formula; symmetry; case; theory; defect formation energy [eV]
V2CoNi4Te8Se4; Cmm2; v_V[0] center, V-rich; ML-r2SCAN+rVV10; 3.34
Ga6Ge11PdO33; C2; V_Ge[0] center, Ge-rich; ML-r2SCAN+U; 8.97
HfB12; Fm-3m; V_Hf[0] center, Hf-rich; ML-DFT (r2SCAN); 4.52
Ba21Ra3Al8Sb24; Cmce; V_Ba[0] center, Ba-rich; ML-r2SCAN+rVV10; 3.75
Bi2Te3; R-3m; V_Bi[0] center, Bi-rich; ML-DFT (r2SCAN); 2.21
AlMgN2; P63/mmc; neutral N vacancy, N-rich; ML-DFT (r2SCAN); -0.68
CaRu2B2; Fddd; V_Ca[0] center, Ca-rich; ML-DFT (r2SCAN); 3.71
Nd2Pt2In; C2/c; V_In[0] center, In-rich; ML-DFT (r2SCAN); 2.18
Ti2Re7N14; Cmcm; neutral N vacancy, N-rich; ML-DFT (r2SCAN); 0.65
ScHf5C3; C2/m; V_C[0] center, C-rich; ML-DFT (PBEsol); 2.76
SmIn2Ga3O9; P63cm; neutral In vacancy, In-rich; ML-DFT (r2SCAN); 9.36
Ge3Ir2Se3; R-3; V_Ir[0] center, Ir-rich; ML-r2SCAN+rVV10; 3.62
NaCa3V28O48; P31m; v_Ca[0] center, Ca-rich; ML-r2SCAN+U; 5.06
LuY2CuO6; P-1; V_O[0] center, O-rich; ML-DFT (r2SCAN); 2.17
Sr2Ru3O8; C2/m; V_O[0] center, O-rich; ML-DFT (r2SCAN); 3.43
ScTi15N8; Imm2; V_N[0] center, N-rich; ML-DFT (r2SCAN); 4.20